amorphous Al0.6Ba0.4O1.3 deposited on 4H-SiC was studied in ML-r²SCAN with hybrid band edges (remark: a learned potential made the glass; this method failed a lab check), where its electron barrier equals 0.79 eV.
Within ML-r²SCAN with hybrid band edges, amorphous Er0.7Hf0.3O1.65 deposited on GaN (remark: a learned potential made the glass; this method failed a lab check; 4f levels left out) is found to have an electron barrier of 1.56 eV.
amorphous Al0.8Sc0.2O1.5 deposited on 3C-SiC was studied in ML-r²SCAN with hybrid band edges (remark: a learned potential made the glass; this method failed a lab check), where its electron barrier equals 2.66 eV.
Within ML-r²SCAN with hybrid band edges, amorphous ZnSiO3 deposited on GaN (remark: a learned potential made the glass; this method failed a lab check) is found to have an electron barrier of 1.89 eV.
Within ML-r²SCAN with hybrid band edges, amorphous Al0.5Dy0.5O1.29N0.14 deposited on SiGe3 (remark: a learned potential made the glass; this method failed a lab check; 4f levels left out) is found to have an electron barrier of 2.31 eV.
amorphous Hf0.6Sc0.4O1.8 deposited on 3C-SiC was studied in ML-r²SCAN with hybrid band edges (remark: a learned potential made the glass; this method failed a lab check), where its electron barrier equals 2.50 eV.
amorphous Hf0.8Mg0.2O1.54P0.17 deposited on GaN was studied in ML-r²SCAN with hybrid band edges (remark: a learned potential made the glass; this method failed a lab check), where its electron barrier equals 1.95 eV.
amorphous Hf0.6Al0.4S1.8 deposited on 4H-SiC was studied in ML-r²SCAN with hybrid band edges (remark: a learned potential made the glass; this method failed a lab check), where its electron barrier equals 0.39 eV.